Estimates for ideal, clean interfaces

| formula | method | remark | W_sep [J/m^2] |
|---|---|---|---|
| Pnma Bi2S3(100) on P63/m Si3N4(10-10) | estimated r2SCAN+rVV10 | - | 0.94 |
| Cmcm Pd3Te2(110) on Pnma Ni3B(010) | estimated r2SCAN+rVV10 | - | 3.07 |
| Fd-3m LuRh2(111) on P-3m1 CaI2(0001) | estimated r2SCAN+rVV10 | this method failed a lab check: work of separation | 0.5 |
| monoclinic HfZrO4(10-2) [ferroelectric hafnia (210)]/ZnTiO3(10-14) interface | estimated r2SCAN+rVV10 | - | 1.41 |
| Hf(0001) in contact with calcium hexaboride-structured LaB6(111) | estimated r2SCAN+rVV10 | this method has passed no lab check, and failed one on pairs that react | 3.06 |
| Zn(0001) in contact with rutile-structured RuO2(110) | estimated r2SCAN+rVV10 | this method has passed no lab check, and failed one on pairs that react | 1.6 |
| VRh3(111)/Pt(100) interface | estimated r2SCAN+rVV10 | - | 4.82 |
| P4/mmm NbIr(110) on I41/amd Sn(101) | estimated r2SCAN+rVV10 | - | 3.06 |